Surrogate-model predictions

A pair made of O-site F and the K interstitial ($\mathrm{F_{O}}$–$\mathrm{K_{i}}$) in monoclinic HfO$_{2}$ was studied in estimated HSE, where its binding energy of the complex for neutral pair from neutral constituents (positive means attraction) equals 0.77 eV.